Learned estimates of DFT results (not calculations):

Task: estimate the ML-r2SCAN with HSE06 band edges result for N on Ge's site in GeC (P63mc) (remark: further charges may be stable).
Answer: ε(0/-1) − Ev 1.93 eV

Task: estimate the ML-HSE06 result for chromium incorporated on the gallium sublattice in AlGaSr2Se5 (Cmc2_1, orthorhombic) (remark: further charges may be stable).
Answer: ε(0/-1) − Ev 1.24 eV

Task: estimate the ML-HSE06 result for nitrogen incorporated on the oxygen sublattice in 1:2 ordered perovskite barium magnesium tantalate (remark: further charges may be stable).
Answer: ε(0/-1) − Ev 1.82 eV

Task: estimate the ML-HSE06 result for Mg on Y's site in YRbSe2 (P212121) (remark: further charges may be stable).
Answer: ε(0/-1) − Ev 0.48 eV

Task: estimate the ML-HSE06 result for interstitial O in Ac(OH)2Br (P21/m) (remark: further charges may be stable).
Answer: ε(0/-1) − Ev 2.54 eV

Task: estimate the ML-r2SCAN with HSE06 band edges result for cobalt incorporated on the indium sublattice in InCu2SiTe2S2 (C2, monoclinic) (remark: further charges may be stable).
Answer: ε(0/-1) − Ev 0.36 eV

Task: estimate the ML-DD-RSH-CAM result for carbon incorporated on the phosphorus sublattice in ordered CdGe0.5Si0.5P2 (I-4, tetragonal) (remark: further charges may be stable).
Answer: ε(0/-1) − Ev 0.09 eV

Q: What does ML-r2SCAN+rVV10 with HSE06 band edges give for fluorine incorporated on the selenium sublattice in ordered W0.5Mo0.5SeS (P-6m2, hexagonal) (remark: further charges may be stable)?
A: The ε(0/-1) − Ev is 1.47 eV.

Q: What does ML-HSE06 give for a samarium monovacancy in GaSm3S6 (Cmc2_1, orthorhombic) (remark: further charges may be stable; 4f levels left out)?
A: The ε(0/-1) − Ev is 1.03 eV.

Task: estimate the ML-HSE06 result for a hydrogen interstitial in GaScCu2O4 (P-3m1, trigonal) (remark: further charges may be stable).
Answer: ε(0/-1) − Ev 2.08 eV

Task: estimate the ML-r2SCAN+rVV10 with HSE06 band edges result for lithium incorporated on the cadmium sublattice in ordered Hg0.25Cd0.75Te (P-43m, cubic) (remark: further charges may be stable).
Answer: ε(0/-1) − Ev 0.04 eV

Q: What does ML-DD-RSH-CAM give for carbon incorporated on the arsenic sublattice in ZnSiAsP (Cc, monoclinic) (remark: further charges may be stable)?
A: The ε(0/-1) − Ev is 0.02 eV.

Q: What does ML-r2SCAN with HSE06 band edges give for strontium incorporated on the rubidium sublattice in OsRb2O2Cl4 (I4/mmm, tetragonal) (remark: further charges may be stable)?
A: The ε(0/-1) − Ev is 3.25 eV.

Q: What does ML-r2SCAN with HSE06 band edges give for K on Na's site in KNaSb2O6 (R-3) (remark: further charges may be stable)?
A: The ε(0/-1) − Ev is 5.04 eV.

Task: estimate the ML-DD-RSH-CAM result for manganese incorporated on the tantalum sublattice in M-holmium tantalate (remark: further charges may be stable; 4f levels left out).
Answer: ε(0/-1) − Ev 1.58 eV

Task: estimate the ML-DD-RSH-CAM result for antisite sodium on the sulfur sublattice in NaBS2O8 (P2/c, monoclinic) (remark: further charges may be stable).
Answer: ε(0/-1) − Ev 5.21 eV